| Crystal | Method | Remark | Valence offset (film less substrate) [eV] |
|---|---|---|---|
| C2/c SrGeO3(10-1) on P43212 Y2Ge2O7(001) | ML-r²SCAN+rVV10 with HSE06 band edges | - | -0.01 |
| SiC(110) (F-43m)/cubic Ge(110) heterojunction | ML-r²SCAN+rVV10 with HSE06 band edges | - | -1.71 |
| rhombohedral MgPSe3(0001)/NaCl-type NdN(100) heterojunction | ML-r²SCAN+rVV10 with HSE06 band edges | 4f levels left out | -2.08 |
| trigonal Te(10-10)/orthorhombic SnWO4(010) heterojunction | ML-r²SCAN+rVV10 with HSE06 band edges | - | 0.95 |
| F-43m ZnS(110) on P21/m ZrS3(001) | ML-r²SCAN+rVV10 with HSE06 band edges | - | 0.08 |
| orthorhombic MgGeN2(100)/tetragonal TeO2(110) heterojunction | ML-r²SCAN+rVV10 with HSE06 band edges | - | 0.53 |
| tetragonal BaCu2O2(100)/cubic GaAs(110) heterojunction | ML-r²SCAN+rVV10 with HSE06 band edges | - | -0.38 |
| P42/mnm MnO2(100) on P63/mmc BaAgP(10-10) | ML-r²SCAN+rVV10 with HSE06 band edges | - | -1.69 |
| rhombohedral Bi2Te3(0001)/cubic Si(111) heterojunction, lattice match 2 | ML-r²SCAN+rVV10 with HSE06 band edges | - | -0.18 |
| Fm-3m BaF2(110) on Cmcm DyCl3(001) | ML-r²SCAN+rVV10 with HSE06 band edges | 4f levels left out | -0.08 |
| cubic Lu2Ti2O7(100)/cubic antiperovskite Ca3PN(100) heterojunction | ML-r²SCAN+rVV10 with HSE06 band edges | - | -3.33 |
| tetragonal Rb2CaH4(001)/orthorhombic Sr2Sn(100) heterojunction | ML-r²SCAN+rVV10 with HSE06 band edges | - | -3.55 |
| P6222 CrSi2(10-10) on F-43m GaP(100) | ML-r²SCAN+rVV10 with HSE06 band edges | - | 0.42 |
| rhombohedral LiTaO3(11-20)/orthorhombic LaGaO3(001) heterojunction | ML-r²SCAN+rVV10 with HSE06 band edges | - | -0.54 |
| Pnma BaH2(100) on I-42d AgInTe2(001) | ML-r²SCAN+rVV10 with HSE06 band edges | - | -1.24 |
| F-43m GaSb(110) on Cmc21 Bi2GeO5(100) | ML-r²SCAN+rVV10 with HSE06 band edges | - | 3.03 |
| tetragonal MgF2(100)/hexagonal BaAgP(10-10) heterojunction | ML-r²SCAN+rVV10 with HSE06 band edges | - | -7.13 |
| M'-type GdTaO4(11-1)/tetragonal AgInS2(101) heterojunction | ML-r²SCAN+rVV10 with HSE06 band edges | 4f levels left out | -2.42 |
| hexagonal MoSe2(0001)/cubic CdS(111)A heterojunction | ML-r²SCAN+rVV10 with HSE06 band edges | - | 0.25 |
| trigonal MgAl2C2(10-11)/trigonal SrMg2N2(0001) heterojunction | ML-r²SCAN+rVV10 with HSE06 band edges | - | 1.07 |
| cubic GaAs(110)/tetragonal BaMoO4(001) heterojunction, lattice match 2 | ML-r²SCAN+rVV10 with HSE06 band edges | - | 4.03 |
| monoclinic Ga2O3(100)/orthorhombic Sb2Se3(100) heterojunction | ML-r²SCAN+rVV10 with HSE06 band edges | - | -2.33 |
| hexagonal MoSe2(0001)/foordite SnNb2O6(100) heterojunction | ML-r²SCAN+rVV10 with HSE06 band edges | - | 0.25 |
| hexagonal SrP(10-10)/cubic C(100) heterojunction | ML-r²SCAN+rVV10 with HSE06 band edges | - | 0.59 |